{"compound": "Lu3ReO8", "space_group": "P21/c", "method": "ML-r2SCAN", "V/N [Å^3/atom]": 12}